ML-r²SCAN+rVV10 with HSE06 band edges predicts that Ni (001)/AlN (11−20) has an electron injection barrier of 3.09 eV.
ML-r²SCAN+rVV10 predicts that NbSc<sub>2</sub> (P6<sub>3</sub>/mmc) has a G-modulus of 40.0 GPa.
ML-r²SCAN with HSE06 band edges gives substitutional Ti on the Ca site (Ti<sub>Ca</sub>) in SrCaSn (Pnma) (remark: further charges may be stable) a (+/0) donor level above the valence band of 0.28 eV.
ML-r²SCAN predicts that the (13-3) lithium metastannate surface (C2/c) has a surface energy per unit area of 0.98 J m⁻².
ML-DD-RSH-CAM predicts that the Ti self-interstitial (Ti<sub>i</sub>) in DyTiO<sub>3</sub>Cl (C2/m) (remark: further charges may be stable; 4f levels left out) has a (+/0) donor level above the valence band of 5.56 eV.
an ML model of a dielectric-dependent hybrid + spin-orbit coupling gives the YInO<sub>3</sub>–PbTi<sub>0.5</sub>Ge<sub>0.5</sub>O<sub>3</sub> heterointerface on a (001) SrTiO<sub>3</sub> substrate (remark: this method failed a lab check) a band offset VBM(YInO<sub>3</sub>) − VBM(PbTi<sub>0.5</sub>Ge<sub>0.5</sub>O<sub>3</sub>) of -0.80 eV.
ML-r²SCAN+rVV10 gives amorphous In61Ta23Sn16 oxide (remark: a learned potential made the glass) a tensile modulus of 108 GPa.
ML-r²SCAN+rVV10 predicts that nitrosyl hexafluorophosphate (Pa-3) has an incompressibility of 26.3 GPa.
ML-r²SCAN with HSE06 band edges predicts that ZrPt3 on 4H-SiC(000-1) (remark: this method failed a lab check) has an electron injection barrier of 1.08 eV.
ML-RPBE predicts that the (011) surface of Ti8Si (Fmmm) has an energy of oxygen adsorption with the revised Perdew–Burke–Ernzerhof (RPBE) functional of -3.12 eV.
ML-r²SCAN gives Li<sub>3</sub>Ca<sub>3</sub>ThPtO<sub>9</sub> (R3m) a G-modulus of 49 GPa.
ML-r²SCAN gives the ZnO (0001)/SrGe interface a γ<sub>int</sub> of -1.45 J m⁻².
ML-HSE predicts that TlZn<sub>2</sub>SnSbO<sub>8</sub> (R3) has an electronic part of the relative permittivity (ε<sub>el</sub>) of 4.38.
ML-r²SCAN+rVV10 gives C<sub>11</sub>Br<sub>9</sub>ClN<sub>2</sub>O<sub>2</sub> (Cm) a heat of formation of 0.04 eV/atom.
ML-r²SCAN with HSE06 band edges gives the H-terminated diamond (111)/TiSi<sub>2</sub> interface (remark: this method failed a lab check) an electron injection barrier of 4.78 eV.
an ML model of a learned potential gives amorphous Ge56Sr23Al21 oxynitride with 27% N a ρ of 3.91 g/cm^3.
ML-G0W0 with spin-orbit coupling predicts that Tl6SBr4 (P4/mnc) has an estimated E<sub>gap</sub> of 2.11 eV.
ML-r²SCAN+U predicts that the (10-1) surface of LiFeAl4O8 (P2/m) has an ionization potential (IP) of 6.03 eV.
ML-r²SCAN predicts that SrLu<sub>2</sub>Ru<sub>9</sub> (R-3m) has an estimated E<sub>gap</sub> of 0.00 eV.
ML-r²SCAN with HSE06 band edges gives substitutional Al on the Si site (Al<sub>Si</sub>) in Au<sub>2</sub>SiS<sub>3</sub> (P2<sub>1</sub>/c) (remark: further charges may be stable) a (+/0) donor level above the valence band of 0.09 eV.
ML-r²SCAN+rVV10 with HSE06 band edges predicts that Al (100) (Fm-3m)/Rh<sub>2</sub>O<sub>3</sub> (010) (Pbcn) (remark: this method failed a lab check) has an electron injection barrier of 0.89 eV.
ML-r²SCAN+rVV10 with HSE06 band edges gives MoSi<sub>2</sub> (101) (I4/mmm)/ZnSnP<sub>2</sub> (110) (I-42d) (remark: this method failed a lab check) an electron injection barrier of 0.68 eV.
ML-r²SCAN predicts that amorphous Al-Zr-Hf-O (cation ratio Al:Zr:Hf = 44:35:21) (remark: a learned potential made the glass) has a total dielectric constant (electronic + ionic) of 16.2.
ML-r²SCAN predicts that Ca<sub>3</sub>Cd<sub>6</sub>Fe<sub>14</sub>Cu<sub>27</sub>Os<sub>2</sub> (C2) has an estimated E<sub>gap</sub> of 0.00 eV.
ML-r²SCAN gives the (101) Hf<sub>2</sub>Co<sub>2</sub>SnSb surface (I-42d) a work function φ of 3.99 eV.
ML-r²SCAN+rVV10 predicts that an isolated Ge solute atom in elemental antimony (R-3m) has a heat of solution with respect to the pure elemental solute of 0.27 eV.
ML-r²SCAN+rVV10 predicts that ML PdSe<sub>2</sub> supported on Re (0001) has a rigid work of separation of 4.02 J m⁻².
ML-r²SCAN with HSE06 band edges gives Mo5Si3 on InGaP2(001) (remark: this method failed a lab check) an electron injection barrier of 0.82 eV.
ML-r²SCAN+rVV10 with HSE06 band edges gives ML ZrNCl supported on Os (0001) (remark: this method failed a lab check) an electron injection barrier of 0.36 eV.
ML-r²SCAN+U predicts that ZrMn<sub>2</sub>F<sub>8</sub> (C2/m) has an effective mass (holes) of 18.2 mₑ.
ML-r²SCAN+rVV10 gives SnCF<sub>8</sub> (P2<sub>1</sub>/c) an electron effective mass of 0.96 mₑ.
ML-GGA-PBEsol gives yttrium(III) phosphide (Fm-3m) an electrical resistivity at 300 K of 25.2 μΩ·cm.